Output of a DFT surrogate

crystal; theory; remark; Young's modulus of elasticity [GPa]
a-Sn0.45Zn0.38In0.17O1.535; ML-r²SCAN+rVV10; a learned potential made the glass; 115
a-La2O3-HfO2 (44.9 mol% La2O3, balance HfO2); ML-r²SCAN+rVV10; a learned potential made the glass; 96
amorphous Si62Al26Ti12 oxide; ML-r²SCAN+rVV10; a learned potential made the glass; 75
a-Si0.76Hf0.24O2; ML-r²SCAN+rVV10; a learned potential made the glass; 70
a-Al2O3-Y2O3-SrO (26.1 mol% SrO and 18.3 mol% Y2O3, balance Al2O3); ML-r²SCAN+rVV10; a learned potential made the glass; 107
a-Ge37Si26Te23Se14; ML-r²SCAN+rVV10; a learned potential made the glass; 44.4
amorphous In90Sn10 oxide; ML-r²SCAN+rVV10; a learned potential made the glass; 111
a-Al2O3-SiO2-P2O5 (31.3 mol% Al2O3 and 21.4 mol% P2O5, balance SiO2); ML-r²SCAN+rVV10; a learned potential made the glass; 72
a-HfO2-Lu2O3-Ta2O5 (26.4 mol% Lu2O3 and 16.4 mol% Ta2O5, balance HfO2); ML-r²SCAN+rVV10; a learned potential made the glass; 126
a-Si0.64H0.25C0.11 (density 2.323 g/cm³); ML-r²SCAN+rVV10; a learned potential made the glass; 109
amorphous Ge60As11Ag29; ML-r²SCAN+rVV10; a learned potential made the glass; 62
amorphous Zn46Sn23Si21Ta10 oxide; ML-r²SCAN+rVV10; a learned potential made the glass; 97